Ce8GaFe2Ni14Ge7 in Pmm2
functional: ML-r²SCAN
Drude plasma energy ħΩ_p: 1.48 eV

Sc4ON3 in Pm-3m
functional: ML-r²SCAN
Drude plasma energy ħΩ_p: 4.60 eV

Ta3Fe6B5Mo4 in C2
functional: ML-r²SCAN
Drude plasma energy ħΩ_p: 1.97 eV

Mg9Ta2Nb4Zn3 in P1
functional: ML-r²SCAN
Drude plasma energy ħΩ_p: 2.90 eV

Fe3Cu4ReIr24 in P-4m2
functional: ML-r²SCAN
Drude plasma energy ħΩ_p: 3.41 eV

Y4SnSb3 in I4/mmm
functional: ML-r²SCAN+rVV10
Drude plasma energy ħΩ_p: 3.07 eV

Ti6Ga2Br in P4/mmm
functional: ML-r²SCAN
Drude plasma energy ħΩ_p: 2.46 eV

La4RuCd in F-43m
functional: ML-r²SCAN
Drude plasma energy ħΩ_p: 1.43 eV